Al3Sc(111) on ZrO2(001) (tetragonal zirconia structure) by ML-r2SCAN+rVV10 with HSE06 band edges -> Φ$_{Bn}$ 0.97 eV